Estimates, from a fitted model

Columns: ML-estimated transverse sound velocity [km·s⁻¹]; ML-estimated energy of formation [eV per atom]; ML-estimated Debye temperature [kelvins]
InCrBr6 1.50 -1.02 158
NiReCu 2.76 0.04 382
Zn1.9Ni0.1SiO4 3.00 -2.41 445
LaRbAs2O7 2.38 -2.27 303
Nb2F11 1.86 -3.10 228
Mg2Si0.79Sn0.19Ge0.01Sb0.01 4.30 -0.24 508
ScSbO 2.52 -2.27 300
Cu0.05Ag0.95InTe2 1.53 -0.29 159
Gd1.9Lu0.1O3 2.81 -3.79 372
Bi3YO6 2.15 -1.87 267
ZnP 3.23 -0.30 380
Mg1.8Yb0.2Si0.49Sn0.5Bi0.01 3.39 -0.33 379